Output of a DFT surrogate for possibly hypothetical materials (not simulated directly).

[ML-r2SCAN+rVV10] Ag2BaSiSe4 (space group I222), at 300 kelvin: lattice thermal conductivity κ_l in the absence of isotopic disorder = 0.8 W/mK
[ML-r2SCAN+rVV10] SnHfRa2O6 (space group Fm-3m): average LTC at 300 K excluding isotope scattering, from r2SCAN Boltzmann transport calculations = 10 W/mK
[ML-r2SCAN+rVV10] Dy5Na5Se6S4 (space group R-3m), at 300 kelvin: lattice thermal conductivity κ_l in the absence of isotopic disorder = 2.8 W/mK
[ML-r²SCAN] BiTaO4 (space group P-1): average LTC at 300 K excluding isotope scattering, from r2SCAN Boltzmann transport calculations = 1.9 W/mK
[ML-r²SCAN] LaGeSe3 (space group P21/c), at 300 K: lattice thermal conductivity κ_l in the absence of isotopic disorder = 1.0 W/mK
[ML-r²SCAN] Fe5Zn4H17 (space group P-1): average LTC at 300 K excluding isotope scattering, from r2SCAN Boltzmann transport calculations = 2.7 W/mK
[ML-r²SCAN] HfAu2MgO4 (space group P2/m), at 300 kelvin: lattice thermal conductivity κ_l in the absence of isotopic disorder = 9 W/mK
[ML-r²SCAN] Sr2AlTaO6 (space group C2/m), at 300 K: lattice thermal conductivity κ_l in the absence of isotopic disorder = 6 W/mK